PdRu7B16 (Imm2) by ML-r²SCAN -> estimated E_g 0.00 eV
Ni2MnHfO6 (R3) by ML-r2SCAN+U -> estimated E_g 1.93 eV
V2ReMn3 (P4/mmm) by ML-r²SCAN -> estimated E_g 0.00 eV
zirconium selenite (Zr(SeO3)2) (Pa-3) by ML-r2SCAN+rVV10 -> estimated E_g 4.37 eV
Ru2OCl4 (P4_2/m) by ML-r2SCAN+U+rVV10 -> estimated E_g 0.49 eV
Mg3SnO (Pm-3m) by ML-r2SCAN+rVV10 -> estimated E_g 0.00 eV
Ba12Cu10Zr11O39 (P-42m) by ML-r²SCAN -> estimated E_g 1.58 eV
Ba4Ca3Mg (P4/mmm) by ML-r²SCAN -> estimated E_g 0.00 eV
TlNiNpS3 (P2_1/m) by ML-r²SCAN -> estimated E_g 0.00 eV
rubidium tin trichloride (RbSnCl3) (P2_1) by ML-r2SCAN+rVV10 -> estimated E_g 3.22 eV
Cs12NaV3Au3I29 (P3m1) by ML-r2SCAN+rVV10 -> estimated E_g 0.39 eV
Hf2VGaCu8 (I-42m) by ML-r²SCAN -> estimated E_g 0.00 eV